Surrogate-model predictions

{"compound": "4H-silicon carbide", "system": "B_Si-Pd_Si complex", "method": "estimated HSE06", "binding energy (positive if they attract) (B_Si(-1) + Pd_Si(0) → B_Si–Pd_Si(-1)) [eV]": 0.23}
{"compound": "diamond-cubic germanium", "space_group": "Fd-3m", "system": "B_Ge-Kᵢ complex", "method": "surrogate HSE06", "binding energy (positive if they attract) (B_Ge(-1) + K_i(+1) → B_Ge–K_i(0)) [eV]": 0.29}